Approximate values from a learned model (not simulated directly)

ML-r2SCAN+rVV10, quasi-harmonic to first order predicts that AlPSZn (space group No. 160) has a direction-averaged linear expansion coefficient αL(300 K) computed with the r2SCAN functional of 5.3 ppm/°C.